All results below come from a machine-learned surrogate that estimates what the named method would give; none is a calculation or measurement. Some random noise has been added.

Our surrogate HSE06 estimate of the defect-pair binding energy for a defect pair in Ge (Fd-3m) with one Ta atom in an interstitial position next to substitutional Pd (remark: all defects neutral) is about 1.7 eV.
The surrogate HSE06 neutral binding energy (referenced to the two isolated neutral defects, positive if pairing is favoured) for a complex of the S_Ge substitutional defect and an empty Ge lattice site at nearest-neighbour separation in SiGe is 2.4 eV.
With exchange and correlation described by surrogate HSE06, the pair stabilization energy (energy saved by combining two neutral defects into a neutral complex) for the nearest-neighbour pair of Sb at a site normally held by Si and one Cr atom in an interstitial position in silicon is 0.47 eV.
Density functional theory with surrogate HSE06 puts the neutral-interstitial binding energy for an extra Zr atom between lattice sites attached to a vacancy with three Se on neighbouring lattice sites in Ge (Fd-3m) at about 2.75 eV.
For a vacant site bordered by three Te in substitutional positions in Si (Fd-3m) with the Zr interstitial attached (remark: all defects neutral), surrogate HSE06 gives the interstitial-to-cluster binding energy as 1.31 eV.
The surrogate HSE06 prediction for the defect-defect binding energy of the 1NN complex of N at an interstitial site with the F interstitial in Ge (remark: all defects neutral) is 2.4 eV.
Estimated trapping energy (energy released when the neutral cluster binds one more neutral interstitial) for the complex formed when one Cu atom in an interstitial position joins a complex of one vacancy and two Bi on adjoining lattice sites in silicon (surrogate HSE06): about 2.4 eV.
